Properties predicted by machine learning for possibly hypothetical materials (not first-principles results)

Calculations on amorphous Ti₀.₆₃Ba₀.₃₇O₁.₆₃ with ML-r2SCAN+rVV10 (remark: a learned potential made the glass) yield an elastic modulus of 70 GPa. Calculations on amorphous Si₀.₄₃Y₀.₂₉La₀.₂₈O₁.₇₁₅ with an ML model of a learned potential yield a density of 4.48 g/cm³. With ML-r2SCAN meta-GGA, we obtain for orthorhombic YSc₅Zn₆ in #71 a predicted band-gap energy of 0.00 eV. Calculations on rhombohedral Al₂Cd₂Ag₂PN₅ in #160 with ML-r2SCAN meta-GGA yield a formation energy per atom of -0.43 eV atom⁻¹.